Within ML-r2SCAN+rVV10, Nd3AsTe3 (space group R3c) is found to have a shear modulus G of 34 GPa.

Within ML-DFT-r2SCAN, Tl4Mo5O17 (space group P-1) is found to have a shear modulus G of 12 GPa.